{"formula": "CoGd2Ge2", "sg": "C2/m, No. 12", "case": "(001)-oriented surface", "xc": "ML-r²SCAN", "work function [eV]": 3.05}
{"formula": "Ba3In2TeO9", "sg": "P3112", "xc": "ML-r²SCAN", "hole mass [m_e]": 2.54}
{"formula": "Co2Fe4LaK", "sg": "P4/m, No. 83", "xc": "ML-r²SCAN", "formation energy [eV per atom]": 0.20}
{"formula": "single-layer WSi2N4/Cu(111)", "xc": "ML-r2SCAN+rVV10 with HSE06 band edges", "remark": "this method failed a lab check", "electron barrier [eV]": 1.23}
{"formula": "Fm-3m Li2S(111) on Fd-3m Ge(110), fit 2", "xc": "ML-r2SCAN+rVV10 with HSE06 band edges", "valence offset (film less substrate) [eV]": -1.14}
{"formula": "Si(001)/CaAg interface", "xc": "ML-r2SCAN with HSE06 band edges", "remark": "this method failed a lab check", "electron barrier [eV]": 0.17}
{"formula": "Ga2CsFrH8", "sg": "R-3, No. 148", "xc": "ML-r²SCAN", "electron effective mass [electron masses]": 0.59}
{"formula": "Sr5B4O10F2", "sg": "C2/c, No. 15", "case": "(100)-oriented surface", "xc": "ML-r²SCAN", "surface energy [J/m²]": 0.76}
{"formula": "Fm-3m LiBr(110) on I-42d CuGaSe2(101)", "xc": "ML-r2SCAN+rVV10", "remark": "this method failed a lab check", "work of separation [J/m²]": 0.36}
{"formula": "NiBiLi4O6", "sg": "C2, No. 5", "xc": "ML-r2SCAN+U and HSE06", "electronic permittivity": 4.52}
{"formula": "GaN(000-1)/Y2C interface", "xc": "ML-r2SCAN with HSE06 band edges", "remark": "this method failed a lab check", "electron barrier [eV]": 0.37}
{"formula": "PbCs2Cl3F", "sg": "Immm, No. 71", "xc": "ML-r2SCAN+rVV10", "electron effective mass [electron masses]": 0.44}
{"formula": "WCsN2", "sg": "Pbcm, No. 57", "case": "V(N)^0 defect, N-rich conditions", "xc": "ML-r²SCAN", "formation energy [eV]": 3.04}
{"formula": "GeTe2As2S11", "sg": "Ccc2, No. 37", "xc": "ML-r2SCAN+rVV10", "electron effective mass [electron masses]": 0.99}
{"formula": "a-Al0.5Ta0.5O1.22N0.52/single-layer WSe2 heterojunction", "xc": "ML-r2SCAN with hybrid band edges", "remark": "a learned potential made the glass; this method failed a lab check", "electron barrier [eV]": 0.38}
{"formula": "Cu(001)/calcite-structured CaCO3(10−14) interface", "xc": "ML-r2SCAN+rVV10", "remark": "this method failed a lab check", "work of separation [J/m²]": 0.63}
{"formula": "In2RhPd5", "sg": "P4/mmm, No. 123", "xc": "ML-r²SCAN", "phonon-limited resistivity at 300 K [μΩ cm]": 16.8}
{"formula": "ZrSi on O-terminated diamond(001)", "xc": "ML-r2SCAN with HSE06 band edges", "remark": "this method failed a lab check", "electron barrier [eV]": 3.32}
{"formula": "As8H6AgNO2", "sg": "P2_1/c, No. 14", "xc": "ML-r2SCAN+rVV10", "electron effective mass [electron masses]": 1.18}
{"formula": "Au(111)/monoclinic tungsten trioxide-structured WO3(010) interface", "xc": "ML-r2SCAN+rVV10 with HSE06 band edges", "electron barrier [eV]": 0.19}
{"formula": "film of orthorhombic FeAl3Si2(001) on cubic ZnSe(110)", "xc": "ML-r2SCAN+rVV10 with HSE06 band edges", "remark": "this method failed a lab check", "electron barrier [eV]": 0.72}
{"formula": "a-Si-Al-O-N (cation ratio Si:Al = 64:36, N/(N+O) = 0.29)", "xc": "ML-r2SCAN with HSE06's shift", "remark": "a learned potential made the glass; this method failed a lab check", "predicted Tauc gap [eV]": 5.56}
{"formula": "LaHf6Al3P2Pd4Pt", "sg": "Pm, No. 6", "xc": "ML-r²SCAN", "plasma frequency [eV]": 2.39}
{"formula": "gallium nitride (GaN)", "sg": "F-43m, No. 216", "case": "Si(Ga) defect, growth conditions giving the lowest defect formation energy", "xc": "ML-r2SCAN with HSE06 band edges", "remark": "further charges may be stable", "formation energy with Fermi level in mid gap [eV]": -0.61}
{"formula": "B5GeS5", "sg": "C2/m", "xc": "ML-PBEsol", "phonon-limited resistivity at 300 K [μΩ cm]": 26.6}
{"formula": "BiNa2Cs4Sb", "sg": "P-6m2, No. 187", "xc": "ML-r2SCAN+rVV10", "hole mass [m_e]": 2.38}
{"formula": "Zn5Ni2Mg", "sg": "Amm2, No. 38", "xc": "ML-r²SCAN", "formation energy [eV per atom]": -0.15}
{"formula": "a-SiO2 with a W3Mo metal gate", "xc": "ML-r²SCAN", "remark": "a learned potential made the glass", "unrelaxed work of separation [J/m²]": 1.90}
{"formula": "InTi2C", "sg": "P6_3/mmc, No. 194", "case": "(0001)-oriented surface", "xc": "ML-r²SCAN", "work function [eV]": 4.46}
{"formula": "KErCs2Br4Cl2", "sg": "P2_1/c, No. 14", "xc": "ML-r2SCAN+rVV10", "remark": "4f levels left out", "predicted band gap [eV]": 5.25}
{"formula": "Fe2RaP2", "sg": "I4/mmm, No. 139", "case": "(103)-oriented surface", "xc": "ML-r²SCAN", "work function [eV]": 3.18}
{"formula": "NiSr3O4", "sg": "Pnnm, No. 58", "xc": "ML-r2SCAN+U", "mean linear thermal expansion at 300 K [ppm/K]": 12.8}